crystal; symmetry; system; functional; specific-heat-weighted anharmonic phonon linewidth in percent of frequency
Tl12Sb4S9O3; C2; at 300 K; ML-r²SCAN; 7.61